Values estimated by a neural network for real and hypothetical materials

Within ML-r²SCAN, Zr2FePtSb2 (space group I-42d) is found to have a total (electronic + ionic) dielectric constant of 27.8.